Surrogate-model predictions

At the ML-estimated r2SCAN+rVV10 level, YZn (100) (Pm-3m) on AcH2 (111) (Fm-3m) shows a work of separation (WoS) of 1.73 J m-2.
According to ML-estimated r2SCAN+rVV10, YH2 (110) (Fm-3m) on Na2Te (110) (Fm-3m) (remark: this method failed a lab check: work of separation) has a work of separation (WoS) of 0.89 J m-2.
According to ML-estimated r2SCAN+rVV10, a Sn (100)/LaInO3 (001) stack (remark: this method failed a lab check: a work of adhesion's change between two substrates) has an interfacial cleavage energy of 0.9 J m-2.
At the ML-estimated r2SCAN+rVV10 level, SrHg (110) (Pm-3m) on HfIr3 (111) (Pm-3m) shows a work of separation (WoS) of 2.53 J m-2.
At the ML-estimated r2SCAN+rVV10 level, Pm-3m ThRh3(111) on P3121 BaZnO2(0001) (remark: this method failed a lab check: work of separation) shows a work of separation (WoS) of 2.09 J m-2.
At the ML-estimated r2SCAN+rVV10 level, TbAs (100) (Fm-3m) on Sn (101) (I41/amd) shows a work of separation (WoS) of 0.82 J m-2.
According to ML-estimated r2SCAN+rVV10, NiAs (10-10) (P63/mmc) on InS (100) (Pnnm) (remark: this method failed a lab check: work of separation) has a work of separation (WoS) of 0.21 J m-2.
According to ML-estimated r2SCAN+rVV10, Y3Ge4 (001) (Cmcm) on TbHg (100) (Pm-3m) has a work of separation (WoS) of 2.34 J m-2.
According to ML-estimated r2SCAN+rVV10, Fm-3m Ni(100) on F-43m AlAs(110) (remark: this method failed a lab check: work of separation) has a work of separation (WoS) of 2.71 J m-2.
According to ML-estimated r2SCAN+rVV10, Ag (111) (Fm-3m) on Ti2C (111) (Fd-3m) has a work of separation (WoS) of 3.27 J m-2.
According to ML-estimated r2SCAN+rVV10, NbN (10-11) (P-6m2) on Bi2O2Te (101) (I4/mmm) (remark: this method failed a lab check: work of separation) has a work of separation (WoS) of 2.57 J m-2.
According to ML-estimated r2SCAN+rVV10, BaI2 (101) (Pnma) on InGaAs2 (100) (P-4m2) [zincblende (110)] has a work of separation (WoS) of 0.39 J m-2.
According to ML-estimated r2SCAN+rVV10, LuS (100) (Fm-3m) on YPt2 (110) (Fd-3m) has a work of separation (WoS) of 2.64 J m-2.
At the ML-estimated r2SCAN+rVV10 level, LaMg3 (110) (Fm-3m) on TaIr3 (110) (Pm-3m) shows a work of separation (WoS) of 4.03 J m-2.
According to ML-estimated r2SCAN+rVV10, Au (111) (Fm-3m) on MnPt (001) (P4/mmm) has a work of separation (WoS) of 3.35 J m-2.
According to ML-estimated r2SCAN+rVV10, Pt2Ge3 (001) (Pnma) on NiSb (10-10) (P63/mmc) has a work of separation (WoS) of 1.54 J m-2.